crystal; method; remark; EWF [eV]
TiSi₃ gate on a-Al₂O₃; ML-r²SCAN; "a learned potential made the glass; this method failed a lab check"; 4.15
Ga gate on a-HfO₂; ML-r²SCAN; "a learned potential made the glass; this method failed a lab check"; 3.90
largely disordered Sc3V on amorphous ZrO2; ML-r²SCAN; "a learned potential made the glass; this method failed a lab check"; 3.51
AgPt on amorphous Al2O3 with 2 O/nm² between them; ML-r²SCAN; "a learned potential made the glass; this method failed a lab check"; 5.30
HfTi on amorphous SiO2; ML-r²SCAN; "a learned potential made the glass; this method failed a lab check"; 3.70
Tl₃Y gate on a-Al₂O₃; ML-r²SCAN; "a learned potential made the glass; this method failed a lab check"; 3.60
crystalline Nb₃Ru gate on a-Al₂O₃; ML-r²SCAN; "a learned potential made the glass; this method failed a lab check"; 4.10
crystalline SnRu gate on a-ZrO₂, interfacial oxygen 2 nm⁻²; ML-r²SCAN; "a learned potential made the glass; this method failed a lab check"; 4.67
crystalline MoPd gate on a-HfSiO₄, interfacial oxygen 4.5 nm⁻²; ML-r²SCAN; "a learned potential made the glass; this method failed a lab check"; 5.20
PbPt on amorphous HfSiO4 with 2 O/nm² between them; ML-r²SCAN; "a learned potential made the glass; this method failed a lab check"; 4.92
crystalline Pt₃Nb gate on a-HfO₂; ML-r²SCAN; "a learned potential made the glass; this method failed a lab check"; 4.68
crystalline NbW on amorphous ZrO2; ML-r²SCAN; "a learned potential made the glass; this method failed a lab check"; 3.79
Bi3Zr on amorphous SiO2; ML-r²SCAN; "a learned potential made the glass; this method failed a lab check"; 4.10
crystalline Ta₃NbC₄ gate on a-ZrO₂; ML-r²SCAN; "a learned potential made the glass; this method failed a lab check"; 3.91
crystalline Hf₃TiC₄ gate on a-HfO₂; ML-r²SCAN; "a learned potential made the glass; this method failed a lab check"; 4.68
crystalline Tc₃Mo gate on a-Al₂O₃, interfacial oxygen 2 nm⁻²; ML-r²SCAN; "a learned potential made the glass; this method failed a lab check"; 4.55
SnSr on amorphous SiO2; ML-r²SCAN; "a learned potential made the glass; this method failed a lab check"; 2.94
AgPb gate on a-SiO₂; ML-r²SCAN; "a learned potential made the glass; this method failed a lab check"; 3.90
Al₃Ga gate on a-ZrO₂; ML-r²SCAN; "a learned potential made the glass; this method failed a lab check"; 3.69
crystalline HfYC₂ gate on a-SiO₂; ML-r²SCAN; "a learned potential made the glass; this method failed a lab check"; 3.47
TiAu gate on a-Al₂O₃; ML-r²SCAN; "a learned potential made the glass; this method failed a lab check"; 4.07
crystalline MgAl gate on a-HfSiO₄, interfacial oxygen 7 nm⁻²; ML-r²SCAN; "a learned potential made the glass; this method failed a lab check"; 3.58
crystalline PtTa gate on a-HfSiO₄; ML-r²SCAN; "a learned potential made the glass; this method failed a lab check"; 4.59
crystalline Ni₃Al gate on a-ZrO₂; ML-r²SCAN; "a learned potential made the glass; this method failed a lab check"; 4.25
crystalline ZrN gate on a-SiO₂; ML-r²SCAN; "a learned potential made the glass; this method failed a lab check"; 3.12
PtSn on amorphous HfSiO4; ML-r²SCAN; "a learned potential made the glass; this method failed a lab check"; 4.62
crystalline TaZrC₂ gate on a-Al₂O₃; ML-r²SCAN; "a learned potential made the glass; this method failed a lab check"; 3.80
largely disordered Hf3Pt on amorphous SiO2; ML-r²SCAN; "a learned potential made the glass; this method failed a lab check"; 3.65
Ir₃Hf gate on a-HfO₂, interfacial oxygen 7 nm⁻²; ML-r²SCAN; "a learned potential made the glass; this method failed a lab check"; 5.10
TcTi gate on a-Al₂O₃; ML-r²SCAN; "a learned potential made the glass; this method failed a lab check"; 3.95
largely disordered Tc₃Sr gate on a-HfO₂; ML-r²SCAN; "a learned potential made the glass; this method failed a lab check"; 3.44
crystalline Hf₃VN₄ gate on a-SiO₂; ML-r²SCAN; "a learned potential made the glass; this method failed a lab check"; 4.71